- Li₃TmBi₂S₆ (space group C2/m): ML-HSE (remark: 4f levels left out) predicted lowest direct energy gap with spin–orbit effects 2.25 eV
- W₂Ru₅RhC₂ (space group P4/mbm): ML-r²SCAN bandgap calculated with spin–orbit coupling (SOC) 0.00 eV
- Sr₂Mg₁₅Mn₄GaCo₂O₂₅ (space group Pmm2): ML-r2SCAN+U shifted to the HSE06 gap refractive-index anisotropy at 589 nm 0.036
- Ga₂GeO (space group I4̄2d): ML-r2SCAN+rVV10 and r2SCAN highest electromechanical coupling k² in the thickness-shear mode 6.1 %
- PbNbO₄ (space group Cm): ML-r²SCAN maximum IR mode intensity 1427 km/mol
- ZnCN3H6I3 (space group P1): ML-r2SCAN + spin-orbit coupling SOC-induced spin-splitting parameter α (conduction band) 0.1524 eV Å
- α-W(100)/AuSn₄(010) stack: ML-r2SCAN+rVV10 Φ(film) − Φ(substrate) 0.08 eV
- sodium yttrium molybdate (NaYMo₂O₈) (space group I4̄): ML-r²SCAN energy spacing of the two uppermost valence bands 0.004 eV
- K₆MnCl₈ (space group Fm3̄m): ML-r2SCAN+U vibrational contribution to the free energy at 50 K 22.7 meV per atom
- TbTi2AgPd2Ru4 (space group P3m1): ML-r²SCAN L* (CIELAB colour) 81.6
- B₂Pd₃Ru₄Pt₄ (space group I4/m): ML-r²SCAN universal anisotropy index (5G_V/GR + KV/KR − 6) 0.36
- InSi₃Rh (space group P2₁/m), V_Si (q = 0): ML-r²SCAN M_tot(with vacancy) − M_tot(pristine) 0.000 μ_B
- Pd₁₂C (space group R3̄m): ML-r²SCAN net spin moment 0.055 μB per atom
- Nb2NiPdAu2In2 (space group R3): ML-r²SCAN imaginary part of the dielectric constant due to interband transitions at 2 eV 19.2
- In₃Ni₁₅Bi₂Sb₃ (space group P1): ML-r²SCAN transverse acoustic velocity 2.28 km s⁻¹
- Ca₃Ni₄Cu₂ (space group C2/m): ML-r²SCAN imaginary part of the dielectric constant due to interband transitions at 5 eV 3.93